Estimates, from a fitted model

# ML-estimated optical dielectric constant; ML-estimated average volume per atom [Å^3]; ML-estimated point of fusion [K]
BaTl₃GaF₈ is 2.94, 17.78, 889
germanium carbide is 7.3, 11.92, 2030
Ag₀.₈Au₀.₂F is 3.48, 15.22, 666
SnV₄S₈ is 12.7, 18.09, 1527
Sr₂Cd₀.₉₄Mg₀.₀₆P₂ is 8.1, 26.8, 1473
SrSb₂Se₄ is 10.6, 28.3, 967
KFeSi₃W₂O₁₄ is 3.36, 13.74, 1383
Cs₃Li₃TmSb₃ is 7.1, 33.6, 1074
rubidium hydrosulfide is 2.84, 25.3, 591
EuPt₂F₁₀ is 2.84, 14.13, 737
K₅NdBr₈ is 2.72, 35.6, 898
RbMg2InTe4 is 5.6, 35.2, 1091
tetragonal Nd₂CuS₄ (I4/mmm) is 8.0, 21.0, 1564
TlO2 is 6.8, 13.23, 1145
BaSc₂B₂O₇ is 3.36, 12.10, 1770
Li₇TaN₄ is 4.61, 9.77, 1417